Machine-learning estimates, not calculations

With surrogate r²SCAN+rVV10, we obtain for Nb(110)/β-Co(110) a work of separation per unit area of 4.53 J m-2.
With surrogate r²SCAN+rVV10, we obtain for ZrGe(001)/FeCo(110) a work of separation per unit area of 3.13 J m-2.
With surrogate r²SCAN+rVV10, we obtain for P21/m TaSe3(001) on Pm-3m MgPd(100) a work of separation per unit area of 1.56 J m-2.
Calculations on K(110)/Tb(10-11) with surrogate r²SCAN+rVV10 yield a work of separation per unit area of 0.47 J m-2.